Properties predicted by machine learning for known or invented materials.

Calculations on LaCd (100) deposited on triclinic HfZrO<sub>4</sub> (001) [baddeleyite (001)] with ML-r2SCAN+rVV10 (remark: this method failed a lab check) yield an ideal work of separation of 2.10 J/m².

With ML-r2SCAN+rVV10, we obtain for ThN (100) deposited on IrSi (101), lattice match 2 (remark: this method failed a lab check) an ideal work of separation of 3.08 J/m².

With ML-r2SCAN+rVV10, we obtain for ZrGeTe<sub>4</sub> (010) deposited on Ca<sub>3</sub>VN<sub>3</sub> (100), lattice match 2 (remark: this method failed a lab check) an ideal work of separation of 0.76 J/m².

With ML-r2SCAN+rVV10, we obtain for Pnnm Bi2O2S(021) on Fm-3m Ir(100) (remark: this method failed a lab check) an ideal work of separation of 2.00 J/m².

Calculations on NiSi<sub>3</sub>P<sub>4</sub> (102) deposited on SrMg (110) with ML-r2SCAN+rVV10 (remark: this method failed a lab check) yield an ideal work of separation of 1.94 J/m².

Calculations on ZrRu (100) deposited on RbYO<sub>2</sub> (10-14) [R-3m] with ML-r2SCAN+rVV10 (remark: this method failed a lab check) yield an ideal work of separation of 1.34 J/m².

Calculations on CuBS<sub>2</sub> (110) deposited on CuAlTe<sub>2</sub> (103) with ML-r2SCAN+rVV10 (remark: this method failed a lab check) yield an ideal work of separation of 0.37 J/m².

Calculations on ErMg (111) deposited on Nb<sub>3</sub>Se<sub>4</sub> (10-10) with ML-r2SCAN+rVV10 (remark: this method failed a lab check) yield an ideal work of separation of 2.21 J/m².

With ML-r2SCAN+rVV10, we obtain for LaB<sub>6</sub> (111) deposited on BaCu<sub>2</sub>Se<sub>2</sub> (101), lattice match 2 (remark: this method failed a lab check) an ideal work of separation of 0.97 J/m².

Calculations on LaYO<sub>3</sub> (001) deposited on SrMg<sub>2</sub>As<sub>2</sub> (0001) with ML-r2SCAN+rVV10 (remark: this method failed a lab check) yield an ideal work of separation of 1.25 J/m².

Calculations on Zr<sub>3</sub>GeO<sub>8</sub> (001) deposited on PtSn<sub>2</sub> (110) with ML-r2SCAN+rVV10 (remark: this method failed a lab check) yield an ideal work of separation of 0.70 J/m².

With ML-r2SCAN+rVV10, we obtain for cubic TaN (100) deposited on rock-salt MgTe (100) (remark: this method failed a lab check) an ideal work of separation of 0.88 J/m².